At the ML-HSE06+SOC level, Zn0.5625Mg0.4375Te/Hg0.5Zn0.5Te on GaSb(001) (remark: this method failed a lab check) shows a conduction band offset of Hg0.5Zn0.5Te with respect to Zn0.5625Mg0.4375Te of -1.02 eV.
According to ML-HSE06+SOC, the In0.4375Ga0.5625As0.625P0.375–GaP0.125As0.875 heterointerface on a (001) InP substrate (remark: this method failed a lab check) has a conduction band offset of GaAs0.875P0.125 with respect to In0.4375Ga0.5625As0.625P0.375 of 0.08 eV.